Surrogate-model predictions for known or invented materials:

ML-r²SCAN+rVV10 predicts that InAl3Ra2Te8 (I4/mmm) has a ΔE(VB1–VB2) of 0.00 eV.